Estimates from a network trained on simulations for known or invented materials (not simulated directly):

[ML-DFT-r2SCAN] LiLaAs3O7 [P1, no. 1], T/K = 300: lattice thermal conductivity κ_pure of isotopically pure material = 1.46 W m⁻¹ K⁻¹
[ML-DFT-r2SCAN] Ca2MoRe2O12 [C2/c, no. 15], temperature: 300: isotropic average of the lattice thermal conductivity tensor at room temperature without isotopic disorder (phonon Boltzmann equation, r2SCAN meta-GGA) = 1.16 W m⁻¹ K⁻¹
[ML-DFT-r2SCAN] C36H34O2 [P-1, no. 2], T/K = 300: lattice thermal conductivity κ_pure of isotopically pure material = 1.76 W m⁻¹ K⁻¹
[ML-DFT-r2SCAN] IrSiAsP [C2/m], at 300 K: lattice thermal conductivity κ_pure of isotopically pure material = 30.9 W m⁻¹ K⁻¹
[ML-DFT-r2SCAN] Hg5In2S8 [I-4m2, no. 119]: isotropic average of the lattice thermal conductivity tensor at room temperature without isotopic disorder (phonon Boltzmann equation, r2SCAN meta-GGA) = 0.50 W m⁻¹ K⁻¹
[ML-DFT-r2SCAN] Zr9Si7Te2O38 [P2_1/c, no. 14], T/K = 300: lattice thermal conductivity κ_pure of isotopically pure material = 5.8 W m⁻¹ K⁻¹
[ML-DFT-r2SCAN] SrPdRhO6 [P312, no. 149], T/K = 300: lattice thermal conductivity κ_pure of isotopically pure material = 7.0 W m⁻¹ K⁻¹
[ML-DFT-r2SCAN] CaErON [Pca2_1, no. 29]: isotropic average of the lattice thermal conductivity tensor at room temperature without isotopic disorder (phonon Boltzmann equation, r2SCAN meta-GGA) = 13.6 W m⁻¹ K⁻¹
[ML-r2SCAN+rVV10] Ge4S3Se [R3m], at 300 K: lattice thermal conductivity κ_pure of isotopically pure material = 4.5 W m⁻¹ K⁻¹
[ML-DFT-r2SCAN] InGa3F12 [P-1, no. 2], T/K = 300: lattice thermal conductivity κ_pure of isotopically pure material = 4.3 W m⁻¹ K⁻¹
[ML-DFT-r2SCAN] Sr2P2TeO9 [C2/c, no. 15], T/K = 300: lattice thermal conductivity κ_pure of isotopically pure material = 1.55 W m⁻¹ K⁻¹
[ML-r2SCAN+rVV10] Cu2HgSiS3Se [Cm]: isotropic average of the lattice thermal conductivity tensor at room temperature without isotopic disorder (phonon Boltzmann equation, r2SCAN meta-GGA) = 1.26 W m⁻¹ K⁻¹
[ML-DFT-r2SCAN] RaZn2As2 [C2/c, no. 15], T/K = 300: lattice thermal conductivity κ_pure of isotopically pure material = 1.75 W m⁻¹ K⁻¹
[ML-r2SCAN+rVV10] ZnPS4 [C2/m, no. 12], T/K = 300: lattice thermal conductivity κ_pure of isotopically pure material = 1.95 W m⁻¹ K⁻¹
[ML-DFT-r2SCAN] olivine NaYbGeO4, T/K = 300: lattice thermal conductivity κ_pure of isotopically pure material = 5.1 W m⁻¹ K⁻¹
[ML-DFT-r2SCAN] OsBeSi [P3_112, no. 151]: isotropic average of the lattice thermal conductivity tensor at room temperature without isotopic disorder (phonon Boltzmann equation, r2SCAN meta-GGA) = 21.9 W m⁻¹ K⁻¹